# Properties predicted by machine learning (not calculations)

With ML-DFT-r2SCAN, we obtain for Ni6ZnCo2 (space group P-62m) a bulk modulus of 202 GPa.
With ML-DFT-r2SCAN, we obtain for InAsSe (120) (space group Pbam) (from the bulk band edges) an ionisation energy of 5.39 eV.